Compound & Symmetry & Functional & Remark & Result \\
\hline
NiBe2 & #62 & ML-r²SCAN & - & CIELAB lightness L* 77 \\
ScAu contact on c-BN(001) & - & ML-r2SCAN with HSE06 band edges & this method failed a lab check & barrier height ΦBp 2.6 eV \\
AuBi3 & Cmmm & ML-r2SCAN+rVV10 & - & ρ × λ (worst axis) 11 ×10⁻¹⁶ Ω m² \\
Na2Ga2SiS6 & #9 & ML-r2SCAN shifted to the HSE06 gap & - & birefringence Δn at long wavelengths 0.04 \\
BaYAsTe & #12 & ML-r2SCAN+rVV10 & - & energy separation to the next conduction band 1.0 eV \\
SrPd2Sn & #62 & ML-r²SCAN & - & imaginary relative permittivity (2nk) at 633 nm 16 \\
La6CrGe2S14 & P3 & ML-r²SCAN & - & c-axis electron effective mass 1.9 m_0 \\
Sr7Fe22O40 & #3 & ML-r2SCAN+U & - & E(lowest non-FM order) − E(FM) -259 meV per magnetic atom \\
Y3Hf3O10F & #14 & ML-r²SCAN & - & valence band DOS mass 4 m_0 \\
La5Y2ScNb18Mo10 & P-3m1 & ML-r²SCAN & - & ε2 at 0.75 eV excluding the intraband (Drude) term 73 \\
In3LaAs4 & #215 & ML-HSE06 & - & estimated smallest direct gap 0.6 eV \\
YPd2Yb2Zn & #63 & ML-r²SCAN & - & ρ × λ (worst axis) 28 ×10⁻¹⁶ Ω m² \\
Gd2Si2O7 (gadolinium disilicate) & #40 & ML-r²SCAN & - & total IR intensity 8646 km/mol \\
Sr2AlO3F & #5 & ML-r2SCAN+U & - & bulk modulus B 106 GPa \\
Tl3Al9O2S13 & #174 & ML-r2SCAN shifted to the HSE06 gap & - & static refractive index n(0) 2.2 \\
Ba(110) deposited on rutile-type MgF2(110) & - & ML-r2SCAN+rVV10 & this method failed a lab check & work of adhesion Wad (at most 2γ_metal) 0.6 J m-2 \\
LaIr & #65 & ML-r²SCAN & - & net magnetic moment μ 0.00 μB per atom \\
TlScVF6 & #163 & ML-HSE06 & - & estimated Eg (with SOC) 3.2 eV \\
La4SnGeO & #63 & ML-r²SCAN & - & E_coh per atom 5.1 eV/atom \\
Pt2Ga2O7 & Fd-3m & ML-r²SCAN & - & optical index n 2.6 \\
Al12Fe28Co21Cu14 & #194 & ML-r²SCAN & - & maximum local moment m_max 2.9 μ_B \\
LiBa3RuNb4O15 & #2 & ML-r²SCAN & - & energy spacing of the two uppermost valence bands 0.14 eV \\
TlCaSI & #160 & ML-r2SCAN+rVV10 shifted to the HSE06 gap & - & ideal PCE at 0.5 μm absorber thickness (direct transitions only) 1 % \\
Tm3Mg2Zn5Si5 & #38 & ML-r²SCAN & - & imaginary relative permittivity (2nk) at 633 nm 24 \\
Rh2CuBi & Fm-3m & ML-r²SCAN & - & optical reflectivity R at 650 nm 53 % \\
Zn2CrV3O8 & #148 & ML-r2SCAN+U and HSE06 & - & total IR intensity 10142 km/mol \\
NiZn2In & #63 & ML-r²SCAN & - & ε2 at 0.5 eV excluding the intraband (Drude) term 53 \\
MgGa14Sn & Amm2 & ML-r²SCAN & - & CIELAB lightness L* 96 \\
Ca3YbZr8Sc4P12N4 & #6 & ML-r²SCAN & - & single-crystal elastic constant C11 209 GPa \\
VNi14Al & P4/mmm & ML-r²SCAN & - & bulk modulus B 214 GPa \\
ScPtCuB & #216 & ML-r²SCAN & - & bare intraband plasma frequency ħω_p 4.9 eV \\
Y10Ti2Al12Au3 & #12 & ML-r²SCAN & probably metallic, and in good metals electrons carry most of the heat & minimal lattice thermal conductivity (k_min) 0.82 W m⁻¹ K⁻¹ \\